# Properties predicted by machine learning for possibly hypothetical materials

## GaRhVZn3Zr3 in #174
ML-r²SCAN results
K/μ: 2.0

## C4H16Cl2MnN4O8 in #2
ML-r²SCAN+rVV10 results
K/μ: 2.6

## Ag2Cs4Ge6La3Sc3 in #99
ML-r²SCAN results
K/μ: 1.7

## CaCu4Ga in #141
ML-r²SCAN results
K/μ: 2.7

## Al2Mg3Se6 in #146
ML-r²SCAN+rVV10 results
K/μ: 2.2

## Cu4HoIr in #147
ML-r²SCAN results
K/μ: 2.8

## Nd4N2Cl5 in Immm
ML-r²SCAN results
K/μ: 2.2

## Ba2CaOs in #71
ML-r²SCAN+rVV10 results
K/μ: 1.7

## AuPdSe4 in #10
ML-r²SCAN results
K/μ: 1.8

## Ba2GaNSi in #11
ML-r²SCAN+rVV10 results
K/μ: 1.7

## Mn3ZnInGe2 in R-3m
ML-r²SCAN results
K/μ: 1.5

## Al4Cu3Mn3O24Sb4Sr2 in #201
ML-r²SCAN results
K/μ: 1.8

## NiP15V8 in #8
ML-r²SCAN results
K/μ: 1.3

## Ga3Se5 in #2
ML-r²SCAN results
K/μ: 1.5

## AlLiMgPd in #216
ML-r²SCAN results
K/μ: 1.9

## I12PaReTl3 in #14
ML-r²SCAN+rVV10 results
K/μ: 2.1

## Ge4Y3 in #63
ML-r²SCAN results
K/μ: 1.5

## CoPt4Cu in P4/mmm
ML-r²SCAN results
K/μ: 2.8

## CoHfSc6 in #123
ML-r²SCAN results
K/μ: 2.0

## SrLa3Al in P21/m
ML-r²SCAN results
K/μ: 1.8

## NiRhY in #62
ML-r²SCAN results
K/μ: 3.3

## Y4AuGa12 in Im-3m
ML-r²SCAN results
K/μ: 1.7

## Ag6Al4Sc in #187
ML-r²SCAN results
K/μ: 3.5

## GaPd2Sr in #166
ML-r²SCAN results
K/μ: 2.3

## Br8CoCs4Rb2 in #63
ML-r²SCAN+U results
K/μ: 2.0

## Ge2Ir3Th in #191
ML-r²SCAN results
K/μ: 2.0

## C4Ca3Ir in #12
ML-r²SCAN results
K/μ: 2.3

## KS8Sb5 in #7
ML-r²SCAN+rVV10 results
K/μ: 1.8

## NbMgAl2Cu in Imm2
ML-r²SCAN results
K/μ: 1.5

## ClHfNi in #107
ML-r²SCAN results
K/μ: 1.9

## In3La4Pd in #25
ML-r²SCAN results
K/μ: 3.0

## Bi2O4Pb in #63
ML-r²SCAN results
K/μ: 2.5